Note: every value here is a machine-learned estimate of the named method's result; none was calculated or measured. Some random noise has been added.

We report the surrogate r2SCAN best-site segregation energy (interface minus semiconductor interior) for a substitutional In atom at the Si(001) face beneath a layer of Pt5Ga3 (remark: an idealized interface) as -1.2 eV.
Evaluating the bulk-to-interface transfer energy (dopant energy at the best interface site minus that in the semiconductor) for the Zn_i defect located at the Si(001)/Pd boundary (remark: an idealized interface) with surrogate r2SCAN gives -3.0 eV.
Surrogate r2SCAN predicts the interfacial segregation energy for an extra Mn atom between lattice sites located at the SiGe(001)/amorphous Si0.6Ca0.4O1.16N0.29 boundary (remark: an idealized interface; a learned potential made the glass) to be 0.00 eV.
With the surrogate r2SCAN functional, the best-site segregation energy for N on a host lattice site at the interface between VN (rock salt) and Si(111) (remark: an idealized interface) works out to -1.7 eV.
In the surrogate r2SCAN description of Be on a host lattice site sitting between the NbSi2 film and the SiGe(001) surface (remark: an idealized interface), the best-site segregation energy is -0.8 eV.
Q: What is the surrogate r2SCAN interfacial dopant segregation energy for La on Ge(001) with an interstitial Zn atom at the interface (remark: an idealized interface)? A: about -2.6 eV.
We report the surrogate r2SCAN segregation energy (minimum dopant energy over interface sites minus its energy within the semiconductor) for P on a host lattice site at the interface of Ir2Si on SiGe(110) (remark: an idealized interface) as about -0.9 eV.
For the best-site segregation energy (interface minus semiconductor interior) of Bi at a site normally held by Ge at the boundary between Ge(111) and a film of NiGe (remark: an idealized interface), surrogate r2SCAN yields about -1.06 eV.
In this work, the bulk-to-interface transfer energy (dopant energy at the best interface site minus that in the semiconductor) for a substitutional Ge atom placed at the V3Sn (relaxed from COD 1540204)-on-Si(111) interface (remark: an idealized interface) at the surrogate r2SCAN level is about 0.0 eV.
For an interstitial Co atom at the buried interface of Ta2Si-covered Si(001) (remark: an idealized interface), the dopant segregation energy (best interface site relative to the semiconductor interior, negative if the interface is preferred) expected from surrogate r2SCAN is -2.7 eV.
In surrogate r2SCAN, the segregation energy (energy change on moving the dopant from inside the semiconductor to its most stable interface site) associated with an extra Ti atom between lattice sites at the interface of La5Si3 (relaxed from COD 1531377) on Ge(111) (remark: an idealized interface) is about -2.0 eV.
